an ML model of a dielectric-dependent hybrid + SOC gives NaTaO3/LaGaO3 on PbTiO3(001) (remark: this method failed a lab check) an electron barrier from the first layer into the second of 1.49 eV.
an ML model of a dielectric-dependent hybrid + SOC predicts that the PbHf0.75Ti0.25O3–K0.5Ag0.5SbO3 heterointerface, (001) orientation, at the in-plane lattice constant of LaAlO3 (remark: this method failed a lab check) has an electron barrier from the first layer into the second of -2.29 eV.
an ML model of a dielectric-dependent hybrid + SOC gives NaSbO3/NaTaO3 on SrHf0.25Ti0.75O3(001) (remark: this method failed a lab check) an electron barrier from the first layer into the second of 1.68 eV.
an ML model of a dielectric-dependent hybrid + SOC gives the sodium niobate–CaZr0.75Ti0.25O3 heterointerface, (001) orientation, at the in-plane lattice constant of PrScO3 (remark: this method failed a lab check) an electron barrier from the first layer into the second of 1.29 eV.
an ML model of a dielectric-dependent hybrid + SOC predicts that the potassium niobate–Ba0.5Pb0.5TiO3 heterointerface, (001) orientation, at the in-plane lattice constant of SrTiO3 (remark: this method failed a lab check) has an electron barrier from the first layer into the second of 0.52 eV.
an ML model of a dielectric-dependent hybrid + SOC gives the sodium tantalate–lanthanum aluminate heterointerface, (001) orientation, at the in-plane lattice constant of CaZrO3 (remark: this method failed a lab check) an electron barrier from the first layer into the second of 1.32 eV.
an ML model of a dielectric-dependent hybrid + SOC gives the PbHf0.5Ge0.5O3–YLuO3 heterointerface, (001) orientation, at the in-plane lattice constant of LaAl0.5Ga0.5O3 (remark: this method failed a lab check) an electron barrier from the first layer into the second of 3.17 eV.
an ML model of a dielectric-dependent hybrid + SOC predicts that the lead titanate–lanthanum aluminate heterointerface, (001) orientation, at the in-plane lattice constant of K0.5Ag0.5Ta0.5Sb0.5O3 (remark: this method failed a lab check) has an electron barrier from the first layer into the second of 1.85 eV.
an ML model of a dielectric-dependent hybrid + SOC predicts that La0.5Y0.5ScO3/BiScO3 on SrTiO3(001) (remark: this method failed a lab check) has an electron barrier from the first layer into the second of -1.90 eV.
an ML model of a dielectric-dependent hybrid + SOC predicts that β-Al1.25In0.25Ga0.5O3/β-Al0.25Ga1.75O3 on β-Al0.25Ga1.75O3(010) (remark: this method failed a lab check) has an electron barrier from the first layer into the second of -0.49 eV.
an ML model of a dielectric-dependent hybrid + SOC gives AgTaO3/Ba0.5Sr0.5TiO3 on LaAl0.5Lu0.5O3(001) (remark: this method failed a lab check) an electron barrier from the first layer into the second of -0.24 eV.
an ML model of a dielectric-dependent hybrid + SOC predicts that Sr0.5Pb0.5TiO3/Ba0.5Ca0.5Sn0.75Ge0.25O3 on AgTaO3(001) (remark: this method failed a lab check) has an electron barrier from the first layer into the second of -0.35 eV.
an ML model of a dielectric-dependent hybrid + SOC gives β-AlIn0.25Ga0.75O3/β-Al0.25In0.25Ga1.5O3 on β-Al0.5In0.25Ga1.25O3(001) (remark: this method failed a lab check) an electron barrier from the first layer into the second of -0.51 eV.
an ML model of a dielectric-dependent hybrid + SOC gives the lanthanum scandate–K0.5Na0.5NbO3 heterointerface, (001) orientation, at the in-plane lattice constant of LaInO3 (remark: this method failed a lab check) an electron barrier from the first layer into the second of -3.05 eV.
an ML model of a dielectric-dependent hybrid + SOC predicts that β-Al0.25In0.25Ga1.5O3/β-Al1.25Ga0.75O3 on β-Al1.25In0.5Ga0.25O3(−201) (remark: this method failed a lab check) has an electron barrier from the first layer into the second of 0.86 eV.
an ML model of a dielectric-dependent hybrid + SOC gives β-In0.25Ga1.75O3/β-AlIn0.25Ga0.75O3 on β-Al0.5In0.5GaO3(010) (remark: this method failed a lab check) an electron barrier from the first layer into the second of 0.78 eV.
an ML model of a dielectric-dependent hybrid + SOC predicts that the potassium tantalate–LaSc0.75In0.25O3 heterointerface, (001) orientation, at the in-plane lattice constant of NdScO3 (remark: this method failed a lab check) has an electron barrier from the first layer into the second of 2.79 eV.
an ML model of a dielectric-dependent hybrid + SOC gives the β-Al1.25Ga0.75O3–β-Al0.75Ga1.25O3 heterointerface, (010) orientation, at the in-plane lattice constant of β-Al0.5Ga1.5O3 (remark: this method failed a lab check) an electron barrier from the first layer into the second of -0.54 eV.
an ML model of a dielectric-dependent hybrid + SOC predicts that the β-Al1.5In0.5O3–β-In0.25Ga1.75O3 heterointerface, (010) orientation, at the in-plane lattice constant of β-Al0.5Ga1.5O3 (remark: this method failed a lab check) has an electron barrier from the first layer into the second of -1.05 eV.
an ML model of a dielectric-dependent hybrid + SOC predicts that the PbHf0.25Ge0.75O3–LaAl0.5Sc0.5O3 heterointerface, (001) orientation, at the in-plane lattice constant of Ba0.5Sr0.5TiO3 (remark: this method failed a lab check) has an electron barrier from the first layer into the second of 2.52 eV.
an ML model of a dielectric-dependent hybrid + SOC gives the β-Al0.75In0.5Ga0.75O3–β-AlIn0.25Ga0.75O3 heterointerface, (−201) orientation, at the in-plane lattice constant of β-Al0.25In0.25Ga1.5O3 (remark: this method failed a lab check) an electron barrier from the first layer into the second of 0.35 eV.
an ML model of a dielectric-dependent hybrid + SOC predicts that the LaGa0.75Sc0.25O3–lead titanate heterointerface, (001) orientation, at the in-plane lattice constant of BaSn0.5Ti0.5O3 (remark: this method failed a lab check) has an electron barrier from the first layer into the second of -2.79 eV.
an ML model of a dielectric-dependent hybrid + SOC gives the Sr0.5Pb0.5ZrO3–Ba0.5Sr0.5ZrO3 heterointerface, (001) orientation, at the in-plane lattice constant of BaSnO3 (remark: this method failed a lab check) an electron barrier from the first layer into the second of -0.01 eV.
an ML model of a dielectric-dependent hybrid + SOC gives the β-Al1.5In0.5O3–β-Al0.5Ga1.5O3 heterointerface, (−201) orientation, at the in-plane lattice constant of β-Al0.5In0.25Ga1.25O3 (remark: this method failed a lab check) an electron barrier from the first layer into the second of -0.69 eV.